Surrogate-model predictions

Q: What does estimated HSE06 give for interstitial K next to interstitial N in B4 ZnO?
A: The energy lowering upon pairing, K_i(+1) + N_i(+1) → K_i–N_i(+2) is -0.18 eV.

Q: What does estimated HSE06 give for the O-on-Hf substitution adjacent to one Nb atom in place of a host Hf atom in monoclinic HfO2 (remark: shallow levels aren't counted)?
A: The distance of the -2/-3 level below the conduction band is 1.53 eV.

Q: What does ML-estimated HSE06 give for the Re_Al-Cu_i complex in rhombohedral LaAlO3?
A: The complex binding energy, Re_Al(-1) + Cu_i(+1) → Re_Al–Cu_i(0) is 0.78 eV.

Q: What does ML-predicted HSE06 give for the first-neighbour pair formed by the Si-on-B substitution and Hf on the B sublattice in zinc-blende BAs?
A: The association energy for Hf_B(+1) + Si_B(+1) + 2 e⁻ → Hf_B–Si_B(0) is -0.2 eV.

Task: estimate the ML-HSE06 result for Hf on Zn's site next to interstitial H in cubic ZnTe.
Answer: binding energy (positive if they attract) (between neutral defects) 2.16 eV

Task: estimate the estimated HSE06 result for the Sr_Ga-F_i complex in InGaZnO4 [P2/m] (an ordered alloy).
Answer: binding energy (positive if they attract) (between neutral defects) 1.19 eV

Q: What does ML-HSE06 give for a C_Cu substitution paired with a N atom at an interstitial site in cuprite Cu2O?
A: The binding energy (attraction positive) for C_Cu(+1) + N_i(+1) → C_Cu–N_i(+2) is 1.57 eV.

Q: What does estimated HSE06 give for one Ge atom in place of a host Ga atom paired with Cl substituting for N at nearest-neighbour distance in wurtzite GaN [P63mc]?
A: The neutral complex dissociation energy is 0.55 eV.

Task: estimate the ML-HSE06 result for a nearest-neighbor pair of an extra, interstitial hydrogen atom and an extra, interstitial cobalt atom in monoclinic ZrO2 [P21/c].
Answer: binding energy for all-neutral constituents 1.67 eV

Q: What does ML-predicted HSE06 give for Fe at an Al site beside B replacing an Al atom in wurtzite AlN [P63mc] (remark: shallow levels aren't counted)?
A: The ε(0/-1) − E_V is 3.3 eV.

Q: What does surrogate HSE06 give for substitutional Al on the Ge sublattice next to a Ca atom occupying a Ge site in diamond-cubic Ge?
A: The binding energy, neutral complex from neutral partners is 0.66 eV.

Task: estimate the estimated HSE06 result for a complex of a C interstitial and a Na_i interstitial in alpha-quartz GeO2.
Answer: binding energy evaluated at mid-gap -0.39 eV